Approximate values from a learned model for materials that may not exist (not calculations):

We ran ML-r²SCAN+rVV10 on boron silicon oxynitride glass (B0.52Si0.48O1.244N0.331) (remark: a learned potential made the glass) and found that its material density is 2.11 g/cm³. When gallium aluminum oxynitride glass (Ga0.69Al0.31O0.846N0.436) is calculated with ML-r²SCAN+rVV10 (remark: a learned potential made the glass), the material density is 4.62 g/cm³. We ran ML-r²SCAN+rVV10 on In0.32Zn0.3Al0.27Sn0.11O1.41 glass (remark: a learned potential made the glass) and found that its material density is 5.58 g/cm³. When silicon boron oxynitride glass (Si0.61B0.39O1.268N0.358) is calculated with ML-r²SCAN+rVV10 (remark: a learned potential made the glass), the material density is 2.19 g/cm³. When amorphous Sb12Ge5S58Te25 is calculated with ML-r²SCAN+rVV10 (remark: a learned potential made the glass), the material density is 3.91 g/cm³. We ran ML-r²SCAN+rVV10 on Pb0.41Ga0.35Te0.24O1.42 glass (remark: a learned potential made the glass) and found that its material density is 6.63 g/cm³. When amorphous Cu53Bi47 oxide is calculated with ML-r²SCAN+rVV10 (remark: a learned potential made the glass), the material density is 7.41 g/cm³. When Ta0.74Hf0.18Sc0.08 glass is calculated with ML-DFT-r2SCAN (remark: a learned potential made the glass), the material density is 14.46 g/cm³. When Mo0.57B0.25Al0.18 glass is calculated with ML-DFT-r2SCAN (remark: a learned potential made the glass), the material density is 7.79 g/cm³. When amorphous Ni41Co28B31 is calculated with ML-DFT-r2SCAN (remark: a learned potential made the glass), the material density is 8.05 g/cm³. When S0.43Te0.32Ge0.18P0.07 glass is calculated with ML-r²SCAN+rVV10 (remark: a learned potential made the glass), the material density is 3.80 g/cm³. We ran ML-r²SCAN+rVV10 on Ti0.52Si0.28Hf0.2Ox glass (remark: a learned potential made the glass) and found that its material density is 4.50 g/cm³. We ran ML-r²SCAN+rVV10 on Ti0.77Al0.23O1.89 glass (remark: a learned potential made the glass) and found that its material density is 3.78 g/cm³. When Ga0.74Zr0.16B0.1O1.58 glass is calculated with ML-r²SCAN+rVV10 (remark: a learned potential made the glass), the material density is 4.98 g/cm³. We ran ML-r²SCAN+rVV10 on In0.53Ca0.24Nb0.15Zn0.08O1.49 glass (remark: a learned potential made the glass) and found that its material density is 5.61 g/cm³. When amorphous Ta71Zr22Hf7 oxide is calculated with ML-r²SCAN+rVV10 (remark: a learned potential made the glass), the material density is 7.35 g/cm³. When amorphous As7Te45Se48 is calculated with ML-r²SCAN+rVV10 (remark: a learned potential made the glass), the material density is 5.07 g/cm³. When amorphous Si40Ti36Nb24 oxide is calculated with ML-r²SCAN+rVV10 (remark: a learned potential made the glass), the material density is 3.25 g/cm³. When silicon yttrium boron oxynitride glass (Si0.68Y0.21B0.11O1.183N0.438) is calculated with ML-r²SCAN+rVV10 (remark: a learned potential made the glass), the material density is 3.14 g/cm³. We ran ML-r²SCAN+rVV10 on amorphous Sn39Ga34In27 oxide (remark: a learned potential made the glass) and found that its material density is 6.31 g/cm³. When Ti0.74Te0.25Ta0.01O2 glass is calculated with ML-r²SCAN+rVV10 (remark: a learned potential made the glass), the material density is 4.42 g/cm³. We ran ML-r²SCAN+rVV10 on Se0.47Sb0.25Ge0.22In0.06 glass (remark: a learned potential made the glass) and found that its material density is 5.23 g/cm³. When amorphous Hf55Nb25Al20 oxynitride with 50% N is calculated with ML-r²SCAN+rVV10 (remark: a learned potential made the glass), the material density is 7.76 g/cm³. We ran ML-r²SCAN+rVV10 on amorphous Zn68Ga16W16 oxide (remark: a learned potential made the glass) and found that its material density is 5.87 g/cm³.